Estimates, from a fitted model

Columns: ML-estimated Young's modulus [gigapascals]; ML-estimated highest phonon frequency [cm-1]; ML-estimated ΔH_f [eV/atom]
La0.2Ho2.8NbO7 is 195 859 -3.65
Tm2CdSi2 is 150 345 -0.68
La0.55Y0.45CrSi3 is 178 433 -0.54
NdHf6Ge7 is 188 264 -0.76
HoV2 is 62 273 0.01
YRuPO [P4/nmm] is 182 568 -2.19
Ta0.8Ti0.2C0.93 is 515 678 -0.83
Dy2Hf3 [P6_3/mmc, No. 194] is 91 146 -0.09
TmTi2Ge2 is 148 308 -0.78
NiB2 is 294 860 -0.15
CeAl0.02Ni0.98 is 49.4 188 -0.35
Na0.7Co0.2Sr0.8O2 is 78 718 -2.11
YB0.18Rh3C0.82 is 196 622 -0.60
BaMn0.89Fe1.11As2 is 87 262 -0.71
DyCdCuSe3 is 58 203 -1.15
Ti0.852Tb0.148O1.926 is 199 857 -3.38
Li2Te4O13 is 151 829 -1.28
Ti1.8Hf0.2PbC [P63/mmc] is 184 633 -0.67
CeNi0.9B1.1 is 125 667 -0.51
Bi3S2 [Aem2, No. 39] is 45.9 241 -0.25
AlSbNi is 135 268 -0.44
Si2Cr5P is 290 503 -0.42
Ti2V3C3.6B0.4N is 450 815 -0.91
Ho6CoSb2 is 93 172 -0.72
TiC0.8918Ge0.0182 is 439 647 -0.96
Pd3C is 127 632 0.04
TbMg3As3 [P6_3/mmc, No. 194] is 91 293 -1.00
Ta0.99Mn2.01 [P6_3/mmc, No. 194] is 261 340 -0.15
Sc6Pt16Sn7 [Fm-3m, No. 225] is 128 226 -0.93
Ca(AgO)2 is 77 490 -1.41
Cu0.63Mg0.37WO4 is 155 936 -2.05
Ti2.67Ni2Sn0.33 is 175 318 -0.42